# Output of a DFT surrogate for possibly hypothetical materials (not first-principles results)

Within ML-r²SCAN+rVV10, TiGeSe3 [Pnma, no. 62] is found to have an estimated direct-gap volume deformation potential aV of 0.68 eV.